Every entry in this file is a machine-learned estimate of what the listed functional would return, not a calculated or measured result. Some random noise has been added.

Entry for Bi(0001) bonded to BaO-terminated BaTiO3(001) with P at 9.9 atoms per nm² in between (remark: not checked against measurements): ML-DFT-r2SCAN impurity-modified work of separation = 0.2 J m-2.
Evaluating the relaxed separation work for the Sb(0001)-on-LaOBr(001) interface carrying 4.4 atoms of Cl per square nanometre (remark: not checked against measurements) with ML-DFT-r2SCAN gives 0.1 J m-2.
Going by ML-DFT-r2SCAN, the relaxed separation work (lower of the values for leaving the impurity on the film or on the substrate) for Ni(001) on tetragonal zirconia-structured ZrO2(101) with 8.8 atoms of O per square nanometre trapped beneath the film (remark: not checked against measurements) should be 0.7 J m-2.
If ML-r2SCAN+rVV10 is used for Cu(001) deposited over 1/2 ML of N on MgB2(10-11) (remark: this method has passed no lab check, and failed one on pairs that react), the resulting relaxed separation work (lower of the values for leaving the impurity on the film or on the substrate) is 1.5 J m-2.
According to ML-r2SCAN+rVV10, the relaxed separation work (lower of the values for leaving the impurity on the film or on the substrate) for the Cr(110)/NbB(111) interface with H at an areal density of 3.2 nm^-2 (remark: this method has passed no lab check, and failed one on pairs that react) equals 3.79 J m-2.
Q: What is the ML-DFT-r2SCAN work of separation (relaxed separated slabs minus the joined interface, per unit area, with the impurity on its preferred side) for the Rh(001)/LaAlO3(10-10) interface after the addition of Si at 0.80 monolayer coverage (remark: not checked against measurements)? A: about 1.02 J m-2.
The ML-DFT-r2SCAN number for the relaxed work of separation of the Bi(0001)/bixbyite-structured In2O3(110) boundary decorated with 2.1 C atoms per square nanometre (remark: not checked against measurements) is 0.3 J m-2.
Property: relaxed film-substrate work of separation; system: the Au(111)/TiO2-terminated SrTiO3(001) stack with an amount of H equivalent to 0.58 ML between the layers (remark: this method failed a lab check: a work of adhesion's change between two substrates); ML-r2SCAN+rVV10 value: about 0.7 J m-2.
Q: What is the ML-DFT-r2SCAN work of adhesion (energy per area to part the interface into relaxed surfaces, leaving the impurity where the energy is lower) for Cu(111) on Zr-terminated ZrB2(0001) with B at 0.33 monolayer coverage where the two meet (remark: not checked against measurements)? A: about 4.19 J m-2.
With exchange and correlation described by ML-DFT-r2SCAN, the impurity-modified work of separation for the AgMg(110)/N-terminated Ta2N(11-21) interface with 10.8 Cl atoms per square nanometre (remark: not checked against measurements) is 0.43 J m-2.
For reference, the ML-r2SCAN+rVV10 film-substrate work of separation (including relaxation, with the impurity remaining on the surface where it is more stable) for a layer of Zr(0001) on a substrate of Sc2O3(110) with 5.1 atoms/nm² of N sandwiched between them (remark: this method failed a lab check: a work of adhesion's change between two substrates) is 2.20 J m-2.
The ML-DFT-r2SCAN functional places the work of adhesion (energy per area to part the interface into relaxed surfaces, leaving the impurity where the energy is lower) for the interface between Nb(110) and Ti-terminated Ti2AlN(0001) containing 2.6 B atoms per square nanometre (remark: not checked against measurements) at about 4.6 J m-2.
This section concerns a layer of Sn(100) on a substrate of TaC(001) with 7.3 atoms of Cl per square nanometre sandwiched between them (remark: this method has passed no lab check, and failed one on pairs that react), whose relaxed separation energy per unit area in ML-r2SCAN+rVV10 is 0.6 J m-2.
Question: For an interface holding 1.1e15 atoms/cm² of Si between Cu(111) and ε-TaN-structured TaN(11-20) (remark: not checked against measurements), what is the relaxed interfacial work of separation in ML-DFT-r2SCAN? Answer: 1.4 J m-2.
The ML-r2SCAN+rVV10 prediction for the interfacial work of separation (both surfaces relaxed, impurity retained by the one that binds it more strongly) of a film of Mo(110) on NbC(001) with 1/2 ML of C at the interface (remark: this method has passed no lab check, and failed one on pairs that react) is 3.31 J m-2.
